crystalline PbPt in contact with ZrO2, with 4.5 O/nm² at the interface by ML-r²SCAN (remark: a learned potential made the glass) -> rigid work of separation 2.15 J/m^2
CaMg3Cd4Te8 (P21) by ML-r²SCAN -> K_0 36.7 GPa
Zn (10-10) with a FeSe2 (101) overlayer by ML-r2SCAN+rVV10 (remark: this method failed a lab check) -> work of separation W_sep 1.02 J/m^2
amorphous YSiScOxNy (Y:Si:Sc = 62:29:9, O:N = 65:35) by an ML model of a learned potential -> volumetric mass density 4.51 g/cm^3
triclinic LiCu3F7 (P-1, #2) by ML-r²SCAN -> K_0 61 GPa
orthorhombic Ni3Pd3Pt2 (Immm, #71) by ML-r²SCAN -> shear modulus 76 GPa
amorphous AlZrYOxNy (Al:Zr:Y = 81:12:7, O:N = 60:40) by ML-r²SCAN (remark: a learned potential made the glass) -> ε(0) 12.1
rhombohedral Ac6WO12 (R-3, #148), W antisite on the Ac site (WAc), under the most favorable growth conditions for the defect by ML-r2SCAN with HSE06 band edges (remark: further charges may be stable) -> defect formation energy E^f for a mid-gap Fermi level -0.08 eV
cubic ScN (scandium mononitride) (Fm-3m, #225), N-site Si (SiN) by ML-HSE (remark: further charges may be stable) -> (+/0) level relative to the valence band maximum 0.59 eV
rhombohedral Be3Ga2Se6 (R3, #146) by ML-HSE -> estimated E_g 2.81 eV
Tl2InTaS5 (Pnma) by ML-r2SCAN and r2SCAN+rVV10 -> static relative permittivity 37.7
ErSi/O-terminated diamond (110) Schottky contact by ML-r2SCAN with HSE06 band edges (remark: this method failed a lab check; 4f levels left out) -> electron injection barrier 2.61 eV
tetragonal Nb6V14In2O53 (P4_2/mbc, #135) by ML-HSE -> optical permittivity ε_opt 4.13
monoclinic Ni3Sb2Te2 (C2/m, #12) by ML-r²SCAN -> ω_p 4.32 eV
Na in Al at 850 K by ML-r²SCAN -> intergranular segregation free energy -0.76 eV
monoclinic Sc4V6GeRu11 (Cm, #8) by ML-r²SCAN -> estimated E_g 0.00 eV